# Learned estimates of DFT results for materials that may not exist

We ran ML-r2SCAN on a stack with a mixed oxide of niobium (75%) and cerium (25%) between amorphous SiO2 and amorphous HfO2 (remark: a learned potential made the glass; this method failed a lab check; the HfO2 is largely crystalline) and found that its Vth change is -0.384 V.
We ran ML-r2SCAN on Ga2Pd9Ge [C2, monoclinic] and found that its estimated VBM–CBM gap is 0.00 eV.
When Ca3Mg4SiB2Mo2N12 [C2, monoclinic] is calculated with ML-r2SCAN, the low-frequency dielectric constant is 12.8.
When Mo12H23NO6 [P1, triclinic] is calculated with ML-r2SCAN+rVV10, the effective mass of holes is 10.0 m_0.